Output of a DFT surrogate for possibly hypothetical materials (not first-principles results):

Na4WSe4S (#129), T = 300 K | ML-r²SCAN | median free path ℓ of the phonons that carry heat 9.4 nm
ordered GeTe0.375Se0.25S0.375 (#160), T = 300 K | ML-r²SCAN+rVV10 | median free path ℓ of the phonons that carry heat 9.0 nm
Pr3AgO6 (P2/m), at 300 K | ML-r²SCAN | median free path ℓ of the phonons that carry heat 25.3 nm
ordered ZnSn0.5Ge0.5As2 (#82), T = 300 K | ML-r²SCAN | median free path ℓ of the phonons that carry heat 222 nm
Sn2SeO (Pmn21), at 300 K | ML-r²SCAN+rVV10 | median free path ℓ of the phonons that carry heat 21.9 nm
Na3FeN2 (#72), T = 300 K | ML-r²SCAN | median free path ℓ of the phonons that carry heat 14.5 nm
MgGa2Se4 (I-42m), at 300 K | ML-r²SCAN+rVV10 | median free path ℓ of the phonons that carry heat 67 nm
Ra2ZnBi2 (Ibam), at 300 K | ML-r²SCAN+rVV10 | median free path ℓ of the phonons that carry heat 23.6 nm